Estimates, from a fitted model

compound | ML-estimated highest phonon frequency [cm⁻¹]
AlCl6Cs2Li [R-3m, No. 166], 403
Li2Cr4Mo3O16, 887
Bi15Cu9Te23, 144
Mg0.88Co0.12SiO3, 1059
Si0.76Al0.24, 477
Ba2PdSn3, 182
Ir2LiO6Pr, 686
AgBa2ClO6, 879
Ca4O25Pd6SeTi3, 741
Ti3N4 (titanium(IV) nitride), 735
Ag2GeMnO4, 742
GdO4Sb, 755
CrSe5Ta, 300
Fe1.62Ni0.38P2S6, 614
AuGdO3, 655
As2F6K2O3, 926
Nb2NiO9Sr3, 836
C2K2Te, 1481
Al0.79Sc0.21N, 800
Cl6InK2Li [R-3m, No. 166], 328
In2Na2Pt, 222
SSb [P2_1/c, No. 14], 305
MnAg2GeS4, 395
In0.87Ga0.13As, 239